{"formula": "TcBaS4Br", "sg": "C2/m", "xc": "ML-r2SCAN+SOC", "conduction spin splitting coefficient α [eV Å]": 0.000}
{"formula": "C16H12N8S2", "sg": "P-1", "xc": "ML-r2SCAN+SOC", "conduction spin splitting coefficient α [eV Å]": 0.000}
{"formula": "MgCu2Te2", "sg": "Pnnm", "xc": "ML-r2SCAN+SOC", "conduction spin splitting coefficient α [eV Å]": 0.000}
{"formula": "Hg2Mg5Si8O24H2", "sg": "C2/m", "xc": "ML-r2SCAN+SOC", "conduction spin splitting coefficient α [eV Å]": 0.000}
{"formula": "TlSbSe2", "sg": "P2_1/m", "xc": "ML-r2SCAN+SOC", "conduction spin splitting coefficient α [eV Å]": 0.000}
{"formula": "NaKSe", "sg": "Pnma", "xc": "ML-r2SCAN+SOC", "conduction spin splitting coefficient α [eV Å]": 0.000}
{"formula": "PtTeO4", "sg": "C2/c", "xc": "ML-r2SCAN+SOC", "conduction spin splitting coefficient α [eV Å]": 0.000}
{"formula": "BaZr(AsO4)2", "sg": "C2/m", "xc": "ML-r2SCAN+SOC", "conduction spin splitting coefficient α [eV Å]": 0.000}
{"formula": "C28H40MgO2P2", "sg": "P-1", "xc": "ML-r2SCAN+SOC", "conduction spin splitting coefficient α [eV Å]": 0.000}
{"formula": "GaScTl2O6", "sg": "R-3", "xc": "ML-r2SCAN+SOC", "conduction spin splitting coefficient α [eV Å]": 0.000}
{"formula": "CdInAsS", "sg": "R3m", "xc": "ML-r2SCAN+SOC", "conduction spin splitting coefficient α [eV Å]": 0.226}
{"formula": "Sc2CaO4", "sg": "Cmcm", "xc": "ML-r2SCAN+SOC", "conduction spin splitting coefficient α [eV Å]": 0.000}
{"formula": "RhGaMg2F10", "sg": "Cm", "xc": "ML-r2SCAN+SOC", "conduction spin splitting coefficient α [eV Å]": 0.056}
{"formula": "TaAg2CsS4", "sg": "Ama2", "xc": "ML-r2SCAN+SOC", "conduction spin splitting coefficient α [eV Å]": 0.217}
{"formula": "ZrCdK2O4", "sg": "Pc", "xc": "ML-r2SCAN+SOC", "conduction spin splitting coefficient α [eV Å]": 0.053}
{"formula": "Cs3Ca5P7SO27", "sg": "Cm", "xc": "ML-r2SCAN+SOC", "conduction spin splitting coefficient α [eV Å]": 0.039}
{"formula": "AlScTeO6", "sg": "P-31c", "xc": "ML-r2SCAN+SOC", "conduction spin splitting coefficient α [eV Å]": 0.000}
{"formula": "PtNa2S3O12", "sg": "R-3m", "xc": "ML-r2SCAN+SOC", "conduction spin splitting coefficient α [eV Å]": 0.000}
{"formula": "Na3Cs5Br8", "sg": "R-3m", "xc": "ML-r2SCAN+SOC", "conduction spin splitting coefficient α [eV Å]": 0.000}
{"formula": "Ag4LiF5", "sg": "I4/m", "xc": "ML-r2SCAN+SOC", "conduction spin splitting coefficient α [eV Å]": 0.000}
{"formula": "Sb2TeSe2", "sg": "Pnma", "xc": "ML-r2SCAN+SOC", "conduction spin splitting coefficient α [eV Å]": 0.000}
{"formula": "C10H18As8O14Pa", "sg": "P-1", "xc": "ML-r2SCAN+SOC", "conduction spin splitting coefficient α [eV Å]": 0.000}
{"formula": "BaCu2SiSe4", "sg": "P-3m1", "xc": "ML-r2SCAN+SOC", "conduction spin splitting coefficient α [eV Å]": 0.000}
{"formula": "SnSr5Se6", "sg": "C2/m", "xc": "ML-r2SCAN+SOC", "conduction spin splitting coefficient α [eV Å]": 0.000}
{"formula": "LiKSi2O5", "sg": "P2_1", "xc": "ML-r2SCAN+SOC", "conduction spin splitting coefficient α [eV Å]": 0.057}
{"formula": "GeF4", "sg": "I4_1/amd", "xc": "ML-r2SCAN+SOC", "conduction spin splitting coefficient α [eV Å]": 0.000}
{"formula": "HgBaSiO4", "sg": "Ama2", "xc": "ML-r2SCAN+SOC", "conduction spin splitting coefficient α [eV Å]": 0.071}
{"formula": "AgVWO6", "sg": "P-31c", "xc": "ML-r2SCAN+SOC", "conduction spin splitting coefficient α [eV Å]": 0.000}
{"formula": "Ba2RhTeO6", "sg": "R-3m", "xc": "ML-r2SCAN+SOC", "conduction spin splitting coefficient α [eV Å]": 0.000}
{"formula": "Zn3PBr2Cl", "sg": "Pm", "xc": "ML-r2SCAN+SOC", "conduction spin splitting coefficient α [eV Å]": 0.090}
{"formula": "Zn2BaO4", "sg": "I4_1/a", "xc": "ML-r2SCAN+SOC", "conduction spin splitting coefficient α [eV Å]": 0.000}
{"formula": "SrZn(WO3)Cl2", "sg": "Pnma", "xc": "ML-r2SCAN+SOC", "conduction spin splitting coefficient α [eV Å]": 0.000}